Rough figures, taken from calculations and perturbed at random.

Approximate DFT-HSE06 binding energy of the complex for neutral defects (positive if bound) for a Mg–Cl defect pair (Mg_Ga–Cl_O) in beta-gallium sesquioxide (C2/m, no. 12): about 4.5 eV.
Method: approximate DFT-HSE06; property: binding energy of the complex for neutral defects (positive if bound); structure: a H–Ti defect pair (Hᵢ–Ti_Hf) in ferroelectric orthorhombic hafnium(IV) oxide; value: about 2.15 eV.
This section concerns F on O's site next to Zn on Al's site in alpha-Al2O3 (R-3c), whose binding energy of the complex for neutral defects (positive if bound) in approximate DFT-HSE06 is 7.37 eV.
Evaluating the binding energy of the complex for neutral defects (positive if bound) for a N–Mg defect pair (N_O–Mg_In) in c-diindium trioxide with approximate DFT-HSE06 gives about 1.75 eV.
Question: For a Ti–Ge defect pair (Ti_Zr–Ge_Zr) in monoclinic zirconium(IV) oxide (P2₁/c, no. 14), what is the binding energy of the complex for neutral defects (positive if bound) in approximate DFT-HSE06? Answer: -0.03 eV.
For N on O's site next to N on O's site in cubic Y2O3 (Ia-3), the approximate DFT-HSE06 binding energy of the complex for neutral defects (positive if bound) is about 1.08 eV.
Applied to a F–Zn defect pair (Fᵢ–Zn_In) in cubic diindium trioxide (remark: Zn_In–F_i(0) can rearrange into a lower defect; the host may rearrange around Zn_In–F_i(0); Zn_In–F_i can rearrange into a lower defect; F_i can rearrange into a lower defect), approximate DFT-HSE06 gives the binding energy of the complex for neutral defects (positive if bound) as 0.35 eV.
For the binding energy of the complex for neutral defects (positive if bound) for a N–P defect pair (Nᵢ–P_C) in 4H-carborundum (remark: N_i can rearrange into a lower defect), the approximate DFT-HSE06 value is 1.4 eV.
Method: approximate DFT-HSE06; property: binding energy of the complex for neutral defects (positive if bound); structure: the S–vacancy pair (v_Si–S_Si) in elemental silicon; value: about 2.35 eV.
